These calculated values have been blurred a little, so none is exact

Within approximate HSE06, Nb substituting for Hf beside C at an O site in monoclinic HfO2 (remark: C_O–Nb_Hf(+7) may not be converged; C_O–Nb_Hf(+5) may not be converged) is found to have a +7/+5 charge-state transition energy above the VBM of 1.96 eV.